crystal & space group & theory & hole polaron mass [m_e] \\
\hline
Zn$_{3}$Al$_{2}$Te$_{6}$ & #146 & ML-r2SCAN+rVV10 and r2SCAN & 0.8 \\